{"formula": "Zn3PdBa", "sg": "#229", "xc": "ML-DFT (r2SCAN)", "imaginary part of the dielectric function at 633 nm": 14}
{"formula": "In4Zn4Ba3", "sg": "#71", "xc": "ML-DFT (r2SCAN)", "imaginary part of the dielectric function at 633 nm": 14}
{"formula": "RhRu5Ta2ScC2", "sg": "#71", "xc": "ML-DFT (r2SCAN)", "imaginary part of the dielectric function at 633 nm": 28}
{"formula": "Ga2Pt2V", "sg": "#129", "xc": "ML-DFT (r2SCAN)", "imaginary part of the dielectric function at 633 nm": 23}
{"formula": "Rh24CoCr6Mn2Mg15", "sg": "#99", "xc": "ML-DFT (r2SCAN)", "imaginary part of the dielectric function at 633 nm": 21}
{"formula": "Y3TaS8", "sg": "#166", "xc": "ML-r2SCAN+rVV10", "imaginary part of the dielectric function at 633 nm": 3}
{"formula": "Ba2Pd6SiP", "sg": "R-3m", "xc": "ML-DFT (r2SCAN)", "imaginary part of the dielectric function at 633 nm": 15}
{"formula": "Mg3Ag4Ca2", "sg": "#164", "xc": "ML-DFT (r2SCAN)", "imaginary part of the dielectric function at 633 nm": 7}
{"formula": "IrCr12Br3", "sg": "#47", "xc": "ML-DFT (r2SCAN)", "imaginary part of the dielectric function at 633 nm": 24}
{"formula": "In2PtSr", "sg": "#123", "xc": "ML-DFT (r2SCAN)", "imaginary part of the dielectric function at 633 nm": 15}
{"formula": "SrIr2In5", "sg": "Immm", "xc": "ML-DFT (r2SCAN)", "imaginary part of the dielectric function at 633 nm": 17}
{"formula": "PtCo3Ti4", "sg": "#123", "xc": "ML-DFT (r2SCAN)", "imaginary part of the dielectric function at 633 nm": 18}